Formula, Functional, Remark, Hole injection barrier [eV]
P42/mnm RuO2(100) on P21/m In6S7(001), ML-r2SCAN+rVV10 with HSE06 band edges, this method failed a lab check, 0.24
film of GdFeO3-type SrRuO3(010) on chalcopyrite CuAlTe2(001), ML-r2SCAN+rVV10 with HSE06 band edges, this method failed a lab check, 0.85
film of α-Co2Si(100) on orthorhombic BaZnF4(010), ML-r2SCAN+rVV10 with HSE06 band edges, this method failed a lab check, 5.81
film of trigonal Sc2C(0001) on trigonal SrSb2O6(11-20), ML-r2SCAN+rVV10 with HSE06 band edges, this method failed a lab check, 4.58
I4/mcm Ta2B(101) on Pnma SrY2O4(001), ML-r2SCAN+rVV10 with HSE06 band edges, this method failed a lab check, 4.24
film of tetragonal MoSi2(110) on orthorhombic perovskite YScO3(100), ML-r2SCAN+rVV10 with HSE06 band edges, this method failed a lab check, 3.95
P4/mmm FePt(100) on P-421m AgYTe2(001), ML-r2SCAN+rVV10 with HSE06 band edges, this method failed a lab check, 0.90
film of cubic Ca(110) on β-BaO2H2(001), ML-r2SCAN+rVV10 with HSE06 band edges, this method failed a lab check, 5.49
film of rutile-type IrO2(110) on rhombohedral double perovskite Ba2BiSbO6(11-20), ML-r2SCAN+rVV10 with HSE06 band edges, this method failed a lab check, 1.09
Pm-3m ScPt(111) on P41212 SiO2(101), ML-r2SCAN+rVV10 with HSE06 band edges, this method failed a lab check, 5.01
"film of cubic ZrIr3(111) on orthorhombic OsP2(010), fit 2", ML-r2SCAN+rVV10 with HSE06 band edges, this method failed a lab check, 1.16
Fm-3m Ni(111) on P-3m1 MgO2H2(0001), ML-r2SCAN+rVV10 with HSE06 band edges, this method failed a lab check, 1.61
film of 413 MAX phase AlTi4N3(0001) on cubic SrF2(111), ML-r2SCAN+rVV10 with HSE06 band edges, this method failed a lab check, 7.26
film of hexagonal Ti(0001) on cubic AlAs(110), ML-r2SCAN+rVV10 with HSE06 band edges, this method failed a lab check, 1.42
film of orthorhombic Ti9Se2(010) on hexagonal AlN(10-10), ML-r2SCAN+rVV10 with HSE06 band edges, this method failed a lab check, 3.28
film of D019 Ti3Al(0001) on cubic GaAs(100), ML-r2SCAN+rVV10 with HSE06 band edges, this method failed a lab check, 0.43
film of orthorhombic V2B3(010) on monoclinic Cu2GeSe3(010), ML-r2SCAN+rVV10 with HSE06 band edges, this method failed a lab check, 0.49
film of tetragonal TaAs(101) on cubic CaS(100), ML-r2SCAN+rVV10 with HSE06 band edges, this method failed a lab check, 2.40
film of monoclinic MoTe2(001) on tetragonal ZnF2(110), ML-r2SCAN+rVV10 with HSE06 band edges, this method failed a lab check, 5.36
film of C49 ZrSi2(010) on cubic RbI(110), ML-r2SCAN+rVV10 with HSE06 band edges, this method failed a lab check, 3.63
film of body-centered cubic Ta(110) on tetragonal CuAlS2(101), ML-r2SCAN+rVV10 with HSE06 band edges, this method failed a lab check, 1.80
film of body-centered cubic Nb(110) on orthorhombic perovskite BaPbO3(001), ML-r2SCAN+rVV10 with HSE06 band edges, this method failed a lab check, 1.72
film of hexagonal Ru(10-10) on tetragonal Zn3P2(001), ML-r2SCAN+rVV10 with HSE06 band edges, this method failed a lab check, 0.42
Im-3m Mo(111) on I-4 Cu2ZnSnSe4(001), ML-r2SCAN+rVV10 with HSE06 band edges, this method failed a lab check, 0.49